Estimates, from a fitted model

# ML-estimated formation enthalpy per atom [eV/atom]; ML-estimated modulus of compression [GPa]; ML-estimated highest zone-centre phonon frequency [wavenumbers]; ML-estimated volume per atom [Å³]; ML-estimated characteristic Debye temperature [K]
NH$_4$CaCl$_3$ = -1.30 21.6 2277 15.55 288
titanium copper nitride (TiCuN$_2$) = -0.79 185 714 10.83 500
Tl3Sn = -0.02 36.2 87.5 28.1 90.3
V$_4$Co$_3$ intermetallic = -0.15 200 352 12.29 461
TaPd = -0.34 210 194 16.09 293
Rb$_4$SbSe$_2$Cl$_{17}$ = -1.17 10.9 360 29.5 146
thulium gallium oxide (TmGaO$_3$) = -3.15 185 701 11.73 486
Sc2P2OsS10 = -0.93 27.9 613 22.7 243
HgAs2 = 0.02 34.8 256 24.6 166
YHO$_2$ = -2.92 103 2318 11.12 473
cesium tetrafluoroberyllate = -3.32 22.4 725 19.83 191
Ti4Sn = -0.30 113 274 17.76 346
MnRu intermetallic = -0.09 193 205 13.37 420
GaPd$_3$ intermetallic = -0.51 171 222 14.44 304
bismuth aluminum oxide (Bi$_3$Al$_5$O$_{12}$) = -2.58 121 905 12.01 465
MgO$_2$Ag$_2$ = -1.30 113 537 13.06 277
CdBr = -0.80 21.2 184 29.2 138
GeSe3S = -0.21 16.0 382 26.7 171
indium antimonate = -1.81 194 804 11.87 498
MnGa$_6$ intermetallic = -0.10 77 305 17.73 324
Ce$_4$B$_2$Te$_6$S$_3$ = -1.36 44.4 681 27.2 191
iron copper platinum oxide (FeCu$_3$Pt$_2$O$_6$) = -0.89 171 670 11.51 321
iron nitride (Fe$_2$N$_6$) (P2$_1$/c) = 0.48 55 1781 11.82 428
gadolinium chromium carbide (GdCr$_2$C$_{20}$) = 0.06 133 1597 10.15 672
hafnium phosphide (Hf$_3$P$_7$) = -0.94 141 444 16.46 435
CuTl intermetallic = 0.09 57 176 19.33 158
Ni$_{17}$Sn$_4$ intermetallic = -0.17 177 267 12.28 347
Cs$_3$Sb$_{1.46}$Bi$_{0.54}$Cl$_9$ = -1.59 14.3 312 33.3 149
antimony pentafluoride = -2.26 14.2 745 15.06 234